Surrogate-model predictions

Calculations on the Be-on-In substitution and the Hf-on-In substitution side by side in InGaZnO4 (P2/m) (an ordered alloy) with estimated HSE06 yield a charge-neutral pair binding energy of 2.69 eV.
With ML-HSE06, we obtain for As occupying one Ge site next to an extra Co atom between lattice sites in diamond-cubic Ge (Fd-3m) a charge-conserving binding energy for As_Ge(+1) + Co_i(+1) + e⁻ → As_Ge–Co_i(+1) of -0.22 eV.